Approximate values from a learned model for real and hypothetical materials

ML-r²SCAN+rVV10 gives Si2O3S in P21/c, monoclinic a net magnetization of 0.000 μ_B/atom.
ML-DFT-r2SCAN gives Sc3Pd4Ga7 intermetallic in C2/m, monoclinic an absorption cross section per particle volume (C_abs/V) for a small sphere immersed in water, 400 to 700 nm of 18.3 μm²/μm³.
ML-DFT-r2SCAN predicts that Ta5Ru intermetallic in C2/m, monoclinic has a DOS at EF of 0.67 per eV per atom.
ML-r²SCAN+rVV10 and r²SCAN predicts that SrAg2SiTe3S in P1, triclinic has a hole polaron stabilization energy of 18.1 meV.